According to ML-r²SCAN, the (101) surface of Al6MoO12 [P-1] has an ionisation energy of 7.6 eV. At the ML-r2SCAN+rVV10 level, bilayer NbRhSe3 (remark: this method failed a lab check) shows a separation energy per unit area of 0.37 J/m^2.